crystal & symmetry & system & theory & remark & result \\
\hline
triclinic Ba2Ca6Nb4TlCo3O24 & #1 & - & ML-r2SCAN+U & - & predicted band-gap energy 1.8 eV \\
monoclinic Li2Cu2PuS4 & #12 & - & ML-r2SCAN & without LO-TO splitting & ω_max(Γ) 381 1/cm \\
In0.375Ga0.625As0.8125Sb0.1875/In0.5Al0.25Ga0.25As heterojunction, pseudomorphic on GaAs(001) & - & - & ML-HSE06 + SOC & this method failed a lab check & CBO (In0.5Al0.25Ga0.25As relative to In0.375Ga0.625As0.8125Sb0.1875) 0.1 eV \\
tetragonal Ba2Al5B5O17 & #82 & O self-interstitial (O(i)) & ML-HSE06 & further charges may be stable & (+/0) level relative to the valence band maximum 1.0 eV \\
cubic Ge7SiF32 & #217 & - & ML-optB86b-vdW & - & predicted band-gap energy 5.4 eV \\
hexagonal WPd6Al (10-11) surface & #194 & - & ML-r2SCAN & - & surface energy σ 1.9 J/m2 \\
monoclinic Pt2SnBi2 & #11 & - & ML-r2SCAN & - & free-carrier plasma frequency 4.4 eV \\
β-Ga1.75In0.25O3/β-AlGa0.75In0.25O3 heterojunction, pseudomorphic on β-Ga2O3(010) & - & - & an ML model of a dielectric-dependent hybrid + SOC & this method failed a lab check & VBO (β-In0.25Ga1.75O3 relative to β-AlIn0.25Ga0.75O3) 0.0 eV \\
monoclinic LiNb3Fe4Ir4 & #12 & neutral Fe vacancy (V(Fe)), iron chemical potential at its upper limit & ML-r2SCAN & - & defect formation enthalpy ΔHf 1.6 eV \\
NaSbO3/Sr0.5Ba0.5TiO3 heterojunction, pseudomorphic on PrInO3(001) & - & - & an ML model of a dielectric-dependent hybrid + SOC & this method failed a lab check & VBO (NaSbO3 relative to Ba0.5Sr0.5TiO3) -0.7 eV \\
YZn3 on AlN(0001) & - & - & ML-r2SCAN & - & interfacial energy σ 1.5 J/m2 \\
Ga0.5In0.5As/MgS0.5Se0.375Te0.125 heterojunction, pseudomorphic on InP(110) & - & - & ML-HSE06 + SOC & this method failed a lab check & VBO (In0.5Ga0.5As relative to MgS0.5Se0.375Te0.125) 1.5 eV \\
orthorhombic InTeF & #59 & - & ML-r2SCAN+rVV10, quasi-harmonic to first order & - & r²SCAN orientation-averaged coefficient of linear thermal expansion at 300 K 17 ppm/°C \\
BaLaY3Si3O13 & P21 & - & ML-HSE06 & - & predicted band-gap energy 6.6 eV \\
rhombohedral MgTePdSO8 & #146 & - & ML-r2SCAN & - & electronic dielectric constant 5.0 \\
monoclinic Sc2O3 & #12 & Mg at the Sc position (Mg(Sc)) & ML-r2SCAN with HSE06 band edges & further charges may be stable & (0/−) level relative to the valence band maximum 0.7 eV \\
HfAl3/CdSe(000-1) interface & - & - & ML-r2SCAN & - & interfacial energy σ 0.5 J/m2 \\
hexagonal Hg(SH)Cl & #186 & - & ML-r2SCAN+rVV10 & - & hole effective mass 1.6 m0 \\
tetragonal ScMn4P2 & #136 & - & ML-r2SCAN & - & ΔHf -0.7 eV per atom \\
BaO-terminated BaTiO3(001) (cubic perovskite type) with a Co(0001) overlayer & - & - & ML-r2SCAN+rVV10 & this method failed a lab check & W_sep 0.8 J/m2 \\
InGaAs2 channel with an a-Ti0.8Ge0.2O1.2 dielectric & - & - & ML-r2SCAN with hybrid band edges & a learned potential made the glass; this method failed a lab check & electron injection barrier 1.6 eV \\
tetragonal LaFe2Si2 & #139 & neutral La vacancy (V(La)), lanthanum chemical potential at its upper limit & ML-r2SCAN & - & defect formation enthalpy ΔHf 4.6 eV \\
monoclinic Se8H4F4P2O4 & #13 & - & ML-r2SCAN+rVV10 & - & hole effective mass 1.4 m0 \\
solid solution of tellurium in iridium at a temperature of 600 K & - & - & ML-r2SCAN & - & grain boundary segregation free energy -1.3 eV \\